Estimates, from a fitted model

Columns: ML-estimated energy gap [electron volts]; ML-estimated average atomic volume [Å³/atom]; ML-estimated highest phonon frequency [cm^-1]; ML-estimated ΔH_f [eV/at.]; ML-estimated Debye temperature [K]
Na6Al3TePS8 | 2.74, 23.5, 571, -1.24, 259
Ba0.2Zn0.8RuO3 | 0.25, 10.96, 677, -1.53, 468
Cd2Bi2BS4Br5 | 2.23, 26.3, 702, -0.69, 158
Bi0.8Sm0.2AgOS | 1.51, 18.19, 478, -0.95, 223
Sr10Ta3In3Cl6O19 | 4.17, 16.40, 768, -2.96, 346
Fe3TaS7 | 0.71, 17.50, 438, -0.73, 332
Lu2CrCoO6 | 1.49, 10.96, 662, -2.88, 406
Zn0.97La0.03O | 3.27, 12.21, 571, -1.86, 417
TmErS3 (Pnma) | 2.49, 22.3, 330, -2.31, 274
LiSb(PO3)2 | 4.19, 13.93, 1121, -2.18, 330
ErAs0.94P0.06O4 | 5.85, 12.79, 926, -2.75, 443
Te0.16SiSe1.84 | 2.01, 28.5, 511, -0.53, 154
Y0.3Sm0.7VO4 | 3.56, 13.82, 887, -3.17, 420
CaZrO0.1S2.9 | 2.15, 21.4, 418, -2.08, 354
Al0.78Ga0.22Sb0.44As0.56 | 1.51, 25.2, 371, -0.41, 327
Sr3SbP0.1N0.9 | 1.15, 28.3, 289, -1.09, 290
La2Co2Mn0.06Se1.94O3 | 1.37, 16.83, 512, -2.22, 283
AgLaSnS4 | 1.94, 23.2, 344, -1.17, 244
Zn10Si3O16 | 4.63, 12.10, 985, -2.25, 444
Cs2In0.04Sn0.96F5.97 | 7.51, 19.77, 573, -2.98, 173
AgAl5S8 | 3.33, 20.7, 516, -1.22, 341
TlIn5S8 | 2.01, 23.1, 346, -0.72, 221
tetragonal YbN2TbO8 (I41/amd, No. 141) | 3.81, 12.18, 1370, -1.80, 350
Ba2NiSO6 | 3.94, 13.95, 1056, -2.39, 357